Machine-learning estimates, not calculations

| Compound | Method | Remark | Work of separation [J/m²] |
|---|---|---|---|
| SrSn(001) [Cmcm] on AgScSe2(10-10) [P-3m1] | estimated r2SCAN+rVV10 | this method failed a lab check: work of separation | 1.01 |
| YPt2(111) [Fd-3m] on NbTe4(111) [P4/mcc] | estimated r2SCAN+rVV10 | - | 2.48 |
| SnS2(0001) [P-3m1] on Ca2Pt3O8(0001) [R-3m] | estimated r2SCAN+rVV10 | - | 0.56 |
| P63/mmc Re(10-11) on I41/amd SrCu2O2(100) | estimated r2SCAN+rVV10 | this method failed a lab check: work of separation | 2.2 |
| RbCl(100) [Fm-3m] on La2SiO5(010) [P21/c] | estimated r2SCAN+rVV10 | - | 0.49 |
| Pt3Si(10-1) [C2/m] on YMg(100) [Pm-3m] | estimated r2SCAN+rVV10 | - | 4.26 |
| Co2MnSi(211) [Fm-3m] on TiIr3(100) [Pm-3m] | estimated r2SCAN+rVV10 | - | 4.82 |
| K(110) coating on ThO2(111) (fluorite structure) | estimated r2SCAN+rVV10 | this method failed a lab check: a work of adhesion's change between two substrates | 0.29 |
| Re(10-10) [P63/mmc] on Ag3PSe4(010) [Pmn21] | estimated r2SCAN+rVV10 | this method failed a lab check: work of separation | 2.24 |
| TaB2(10-11) [P6/mmm] on HoNiSb(110) [F-43m] | estimated r2SCAN+rVV10 | this method failed a lab check: work of separation | 2.35 |
| ZnSiAs2(100) [I-42d] on LaAlO3(01-12) [R-3c] | estimated r2SCAN+rVV10 | - | 1.22 |
| Au2O3(110) [Fdd2] on ZnSe(110) [F-43m] | estimated r2SCAN+rVV10 | - | 1.84 |